These calculated values have been blurred a little, so none is exact

Sn substituting for In next to the Be_Ga substitutional defect in CuAu-type InGaAs2 (an ordered alloy) was studied in approximate HSE06 (remark: Be_Ga–Sn_In(0) can rearrange into a lower defect), where its binding energy (positive if they attract) (Fermi level at the conduction band's bottom) equals 0.31 eV.
An extra H atom between lattice sites and interstitial O on neighbouring sites in α-Al2O3 in R-3c was studied in approximate HSE06, where its binding energy (positive if they attract) (H_i(+1) + O_i(-2) → H_i–O_i(-1)) equals 1.76 eV.
Within approximate r2SCAN, interstitial P atoms, q = -1 in cubic BN (remark: The r2SCAN search in the smaller supercell gave a path whose top lies 0.3 eV above this path's highest saddle in that same cell) is found to have a migration energy (in all three dimensions) of 5.4 eV.
The S_O–V_O complex, q = +2 in rock-salt MgO was studied in approximate r2SCAN, where its migration barrier (in all three dimensions) equals 2.1 eV.
F substituting for O paired with a F_i interstitial in α-quartz SiO2 was studied in approximate HSE06 (remark: F_i(+1) can rearrange into a lower defect; F_i can rearrange into a lower defect), where its binding energy (Fermi level at the valence band's top) equals 0.3 eV.
N occupying one O site in the first coordination shell of Y on the Zr sublattice in monoclinic ZrO2 was studied in approximate HSE06, where its binding energy (positive if they attract) (N_O(+2) + Y_Zr(-1) → N_O–Y_Zr(+1)) equals 0.24 eV.
A complex of substitutional Al on the Zr sublattice and a N atom occupying an O site in HfZrO4 in Pc (an ordered alloy) was studied in approximate HSE06, where its binding energy (positive if they attract) (Al_Zr(-1) + N_O(-1) → Al_Zr–N_O(-2)) equals -0.07 eV.
Within approximate HSE06, a complex of Cl on the C sublattice and substitutional Ti on the Si site at nearest-neighbour separation in 4H-SiC is found to have a charge-conserving binding energy for Cl_C(+1) + Ti_Si(0) → Cl_C–Ti_Si(+1) of 1.01 eV.